# Values estimated by a neural network for real and hypothetical materials (not first-principles results)

formula	symmetry	theory	daylight through a 10 nm film [%]
BaAg6Si2	P4/mmm, No. 123	ML-r²SCAN	29.4
Hf6RhIn2	P-62m, No. 189	ML-r²SCAN	25.4
LuIn3	I4/mmm	ML-r²SCAN	14.4
Ba3Os4Cu4	I-43m, No. 217	ML-r²SCAN	25.4
HfMgCuIn	F-43m, No. 216	ML-r²SCAN	29.3
La2PtCuAl6	P4mm, No. 99	ML-r²SCAN	22.1
Zr5ZnN6	C2/m	ML-r²SCAN	59.5
Ca2In3CuSb4	P-4m2, No. 115	ML-r²SCAN	21.6